1. Ni3RhZn4 in Pmmm: ML-r²SCAN predicted band gap 0.00 eV
2. t-zirconium oxide, Si-on-Zr substitution, at the defect's most favorable μ limit: ML-r2SCAN with HSE06 band edges (remark: further charges may be stable) defect formation enthalpy with the Fermi energy at midgap 1.90 eV
3. tetragonal Ba8Sb4H2S in I4/mmm, tetragonal, (101)-oriented surface, from the bulk band edges: ML-HSE06 IP 2.79 eV
4. cubic BaFe2(SeO3)4 in Pm-3, cubic, neutral missing O atom, oxygen chemical potential at its upper limit: ML-r²SCAN ΔE_f 2.56 eV
5. In0.125Ga0.875As/In0.1875Al0.5Ga0.3125As0.4375P0.5625 on GaAs(001): ML-HSE06+SOC (remark: this method failed a lab check) E_v(In0.125Ga0.875As) - E_v(In0.1875Al0.5Ga0.3125As0.4375P0.5625) 0.57 eV
6. orthorhombic yttrium gold silicide Y2Au3Si in Pmm2, orthorhombic, (010)-oriented surface: ML-r²SCAN surface energy 1.39 J/m²
7. junction between InxAl1−xP (x = 0.8125) and Al0.4375Ga0.5625As0.25Sb0.75 on In0.5Ga0.5As(001): ML-HSE06+SOC (remark: this method failed a lab check) E_c(Al0.4375Ga0.5625As0.25Sb0.75) - E_c(In0.8125Al0.1875P) 0.44 eV
8. monolayer BiOBr on a Pb(100) electrode: ML-r2SCAN+rVV10 unrelaxed work of separation W_sep 0.27 J/m²
9. Mg3Rh4Cu in Pmmm: ML-r²SCAN modulus of rigidity 64 GPa
10. monoclinic H24C17S3N6O4 in P2_1/c, monoclinic: ML-HSE06 predicted band gap 3.40 eV
11. monoclinic SrGa2O4 (strontium gallate) in C2, monoclinic, O interstitial, at the defect's most favorable μ limit: ML-r2SCAN with HSE06 band edges (remark: further charges may be stable) defect formation enthalpy with the Fermi energy at midgap 2.24 eV
12. MgHg2S3 in Cmc21, interstitial Cu, in the growth that favours it most: ML-r2SCAN+rVV10 with HSE06 band edges (remark: further charges may be stable) defect formation enthalpy with the Fermi energy at midgap 0.34 eV
13. AsMgSiS4 in P4/nnc: ML-r²SCAN high-frequency relative permittivity 5.37
14. CuAu(101) on V-terminated SrVO3(001): ML-r2SCAN+rVV10 (remark: this method failed a lab check) ideal work of separation 1.10 J/m²
15. amorphous La–Ba–O (35.4 at.% La, 5.8 at.% Ba and 58.8 at.% O): ML-r2SCAN with HSE06's shift (remark: a learned potential made the glass; this method failed a lab check) predicted band gap energy by the Tauc method 4.69 eV
16. Nd7V7H6C4O31 in P21212: ML-r2SCAN+rVV10 modulus of rigidity 55 GPa
17. amorphous Bi–Ti–Al–Ge–O–N (16.6 at.% Bi, 10.2 at.% Ti, 9.3 at.% Al, 6.4 at.% Ge, 28.8 at.% O and 28.8 at.% N): ML-r2SCAN+rVV10 (remark: a learned potential made the glass) energy of formation from the elements -1.59 eV atom⁻¹
18. rhombohedral zirconium niobium oxide ZrNb3O6 in R-3, rhombohedral: ML-r²SCAN static dielectric constant ε_0 14.2
19. tetragonal intermetallic TbNb2Rh4 in I4/mmm, tetragonal: ML-r²SCAN plasma frequency ω_p 3.91 eV
20. triclinic VCu2SbPd2S6 in P-1, triclinic, Cu-on-Pd antisite, at the defect's most favorable μ limit: ML-r2SCAN+rVV10 with HSE06 band edges (remark: further charges may be stable) defect formation enthalpy with the Fermi energy at midgap 0.40 eV
21. orthorhombic lithium thallium gallium oxide Li3TlGa2O6 in Pmc2_1, orthorhombic: ML-HSE06 predicted band gap 2.81 eV
22. tetragonal gallium germanide Ga8Ge in I4/mmm, tetragonal: ML-r²SCAN B_0 62 GPa
23. junction between La0.5Bi0.5Al0.25Sc0.75O3 and CaHfxSn1−xO3 (x = 0.5) on YInO3(001): an ML model of a dielectric-dependent hybrid+SOC (remark: this method failed a lab check) E_c(CaHf0.5Sn0.5O3) - E_c(La0.5Bi0.5Al0.25Sc0.75O3) 1.61 eV
24. monoclinic Si14IrRu in Cm, monoclinic: ML-r²SCAN orientation-averaged linear expansion coefficient α(300 K) 5.0 10⁻⁶/K
25. amorphous InGeSiSb (atomic ratio In:Ge:Si:Sb = 59:9:20:12): ML-r2SCAN with HSE06's shift (remark: a learned potential made the glass; this method failed a lab check) predicted band gap energy by the Tauc method 0.45 eV
26. amorphous AsSbSe (atomic ratio As:Sb:Se = 28:6:66): an ML model of a learned potential specific mass 4.39 g/cc
27. V2O5 in Pnma, Si on V's site: ML-HSE06 (remark: further charges may be stable) charge-state transition level (0/+) referenced to the VBM 1.70 eV
28. monoclinic Y4GeCO10 in Pm, monoclinic: ML-r2SCAN+D4 B_0 142 GPa
29. tetragonal K2Ba10Ge4O19 in P4/m, tetragonal: ML-HSE06 predicted band gap 4.58 eV
30. amorphous ZrH (atomic ratio Zr:H = 53:47, ρ = 1.802 g/cm³): ML-r2SCAN+rVV10 (remark: a learned potential made the glass) Young's modulus E 87 GPa
31. triclinic strontium magnesium manganese hydride SrMg2MnH8 in P1, triclinic: ML-r²SCAN electron effective mass 3.5 m_e
32. AgLiS2O7 in P-1: ML-HSE06 predicted band gap 5.31 eV